The numbers that follow are not calculations or measurements: all are machine-learned estimates of what the specified method would give. Some random noise has been added.

For a system consisting of cobalt incorporated on the aluminum sublattice paired with bismuth incorporated on the lanthanum sublattice in rhombohedral perovskite AlLaO3, the ML-estimated HSE06 E_bind for neutral defects (isolated defects minus complex) is about 0.75 eV.
The short answer is that the ML-estimated HSE06 binding energy of the complex for neutral pair from neutral constituents (positive = bound) for Si replacing As next to the Al self-interstitial (Si_As–Al_i) in aluminum arsenide AlAs is about 2.8 eV.
According to ML-estimated HSE06, the pair binding energy (neutral charge states, negative if unbound) for the nearest-neighbour configuration of the Sc_Mo substitutional defect and one F atom adsorbed on the sheet in MoSe2 monolayer equals 1.45 eV.
With the ML-estimated HSE06 functional, the defect binding energy (pair and separate parts all uncharged, positive means bound) for the nearest-neighbour pair of the Ga_Mo substitutional defect and a single F atom replacing Se in MoSe2 monolayer works out to about 2.4 eV.
The entry for Sr on In's site next to interstitial B in bixbyite In2O3 (Ia-3) records the ML-estimated HSE06 binding energy (positive = bound) for neutral pair from neutral constituents as 3.98 eV.
Checked the ML-estimated HSE06 E$_{b}$ (neutral pair from neutral constituents, positive = bound) for an Au interstitial complexed with a Pt interstitial (Au$_{\mathrm{i}}$–Pt$_{\mathrm{i}}$) in aluminum nitride and got about 3.20 eV.
We consider Bi on O's site next to interstitial vanadium in hexagonal La2O3 (P-3m1), for which the ML-estimated HSE06 pair binding energy (positive = bound) for neutral pair from neutral constituents is about 3.6 eV.
The ML-estimated HSE06 prediction for the binding energy for neutral pair from neutral constituents (> 0 is attractive) of a H$_{\mathrm{i}}$-Pt$_{\mathrm{i}}$ pair in beta-Ga$_{2}$O$_{3}$ (C2/m) is 0.9 eV.
For a niobium interstitial defect adjacent to a fluorine interstitial defect in B1 magnesia, the pair binding energy for neutral pair from neutral constituents (energy released on pairing) at the ML-estimated HSE06 level of theory is 5.9 eV.
ML-estimated HSE06 | Cr on Ga's site next to interstitial Al in InGaZnO4 (P2/m, an ordered alloy) | binding energy (positive if they attract) (between neutral defects) | about -0.2 eV
In the case of the Ti_i–O_C pair in 4H-carborundum (P63mc), the complex binding energy (neutral defects, isolated defects minus complex) from ML-estimated HSE06 is 1.7 eV.
Using ML-estimated HSE06, we find that the binding energy of the complex (positive means attraction) for neutral pair from neutral constituents for Si on P's site next to interstitial Pt in zinc-blende InP (F-43m) is 1.6 eV.
According to ML-estimated HSE06, the E_bind for neutral pair from neutral constituents (energy cost of separating the pair) for Pt_i–Ru_W in 2H-WSe2 (P63/mmc) equals 1.4 eV.
